Estimated by a model fitted to DFT

an Ag(001)/Ti$_2$N(111) (anti-rutile type) stack was studied in ML-r2SCAN+rVV10 (remark: this method has passed no lab check, and failed one on pairs that react), where its work of separation equals 2.27 J/m².
monoclinic NbSb$_2$(20-1)/tetragonal WSi$_2$(001) was studied in ML-r2SCAN+rVV10, where its work of separation equals 1.77 J/m².
a RuAl(110)/MoN(0001) (δ-MoN type) stack was studied in ML-r2SCAN+rVV10 (remark: this method has passed no lab check, and failed one on pairs that react), where its work of separation equals 3.49 J/m².
Within ML-r2SCAN+rVV10, rhombohedral RbPrSe$_2$(0001)/orthorhombic Cu$_2$HgSiS$_4$(010) is found to have a work of separation of 0.33 J/m².
I4/mmm Pa(110) on Pm-3m CsHgF3(100) was studied in ML-r2SCAN+rVV10 (remark: this method failed a lab check: work of separation), where its work of separation equals 5.23 J/m².
hexagonal Ru(0001)/orthorhombic BiVO$_4$(010) was studied in ML-r2SCAN+rVV10 (remark: this method failed a lab check: work of separation), where its work of separation equals 1.36 J/m².
Within ML-r2SCAN+rVV10, P63/mmc Pm(0001) on P42/nmc Nb4O5(201) is found to have a work of separation of 2.32 J/m².
cubic PaIr$_3$(111)/SiO$_2$(101) (P4$_1$2$_1$2) was studied in ML-r2SCAN+rVV10 (remark: this method failed a lab check: work of separation), where its work of separation equals 2.93 J/m².
P63mc GaN(0001)A on R-3 MgPSe3(0001) was studied in ML-r2SCAN+rVV10, where its work of separation equals 1.14 J/m².
Within ML-r2SCAN+rVV10, hexagonal MnSb(10-10)/tetragonal AlInAs$_2$(001) [zincblende (100)] (remark: this method failed a lab check: work of separation) is found to have a work of separation of 0.89 J/m².
tetragonal Ta$_2$Si(211)/orthorhombic CuTe(001) was studied in ML-r2SCAN+rVV10, where its work of separation equals 1.52 J/m².
rhombohedral RbDyO$_2$(10-11)/orthorhombic Bi$_2$SiO$_5$(110) was studied in ML-r2SCAN+rVV10, where its work of separation equals 1.03 J/m².
Na(110) on V2O5(001) (shcherbinaite structure) was studied in ML-r2SCAN+rVV10 (remark: this method failed a lab check: a work of adhesion's change between two substrates), where its work of separation equals 2.12 J/m².
cubic PaAs(100)/rhombohedral TlErS$_2$(0001) was studied in ML-r2SCAN+rVV10 (remark: this method failed a lab check: work of separation), where its work of separation equals 0.47 J/m².
Within ML-r2SCAN+rVV10, monoclinic Hf$_2$Te(001)/tetragonal CaHBr(001) (remark: this method failed a lab check: work of separation) is found to have a work of separation of 0.37 J/m².
Within ML-r2SCAN+rVV10, tetragonal RuO$_2$(100)/tetragonal OsAl$_2$(101) (remark: this method failed a lab check: work of separation) is found to have a work of separation of 4.47 J/m².
Within ML-r2SCAN+rVV10, tetragonal VNi$_3$(001)/hexagonal Ti(10-10) is found to have a work of separation of 5.34 J/m².
tetragonal MnPd(001)/cubic YZn(100) was studied in ML-r2SCAN+rVV10, where its work of separation equals 3.2 J/m².
Within ML-r2SCAN+rVV10, hexagonal Co(0001)/cubic ZnS(111)B (remark: this method failed a lab check: work of separation) is found to have a work of separation of 2.09 J/m².
Within ML-r2SCAN+rVV10, orthorhombic BaPd(010)/tetragonal BaTiO$_3$(100) (remark: this method failed a lab check: work of separation) is found to have a work of separation of 1.23 J/m².
Within ML-r2SCAN+rVV10, P4/nmm ZrS(001) on P42/nmc Zn3P2(001) (remark: this method failed a lab check: work of separation) is found to have a work of separation of 0.52 J/m².
Within ML-r2SCAN+rVV10, tetragonal NbGa$_3$(112)/hexagonal Cd(10-11) is found to have a work of separation of 1.82 J/m².
Within ML-r2SCAN+rVV10, R-3m Sr3V2O8(01-12) on F-43m ZnS(110) is found to have a work of separation of 1.02 J/m².
orthorhombic SrRuO$_3$(010)/orthorhombic IrGe(011) was studied in ML-r2SCAN+rVV10, where its work of separation equals 1.77 J/m².
Within ML-r2SCAN+rVV10, hexagonal InN(0001)A/trigonal CaMg$_2$Sb$_2$(0001) is found to have a work of separation of 2.1 J/m².
Within ML-r2SCAN+rVV10, P63/mmc Ti3Al(0001) on Pnma NdBO3(011) (remark: this method failed a lab check: work of separation) is found to have a work of separation of 1.83 J/m².
Within ML-r2SCAN+rVV10, hexagonal NiAs(10-11)/cubic C(100) (remark: this method failed a lab check: work of separation) is found to have a work of separation of 3.61 J/m².
rhombohedral PtTe(0001)/monoclinic CuAl(10-1) was studied in ML-r2SCAN+rVV10, where its work of separation equals 1.03 J/m².
Within ML-r2SCAN+rVV10, cubic Cu$_3$Au(111)/hexagonal Hf$_3$Al$_3$C$_5$(0001) is found to have a work of separation of 3.15 J/m².
tetragonal TaTe$_4$(100)/tetragonal Sr$_2$Nb$_5$O$_9$(001) was studied in ML-r2SCAN+rVV10, where its work of separation equals 1.11 J/m².
Within ML-r2SCAN+rVV10, cubic RbCaF$_3$(110)/orthorhombic K$_2$PtS$_2$(011) is found to have a work of separation of 0.45 J/m².
Within ML-r2SCAN+rVV10, cubic PrHg(110)/cubic BN(110) (remark: this method failed a lab check: work of separation) is found to have a work of separation of 1.14 J/m².